Estimates, from a fitted model

Columns: ML-estimated fundamental band gap [eV]; ML-estimated highest phonon frequency [cm-1]; ML-estimated thermal conductivity κ [W/m·K]
Cs3Lu2In3Te6Se3 = 1.8 220 0.52
H4Pb3Sn0.6C3.4Br4O4 = 3.4 2700 0.80
Ba0.1W0.9Se2 = 1.2 310 7.1
InP0.92Sb0.08 = 1.2 320 16.4
Ta2SiO4 = 1.4 920 5.5
CsTb9(Cd2Te9)2 = 1.2 170 0.90
BaAl4SAs4 = 1.8 440 3.05
Mg2In2Se3Te2 = 2.0 330 1.83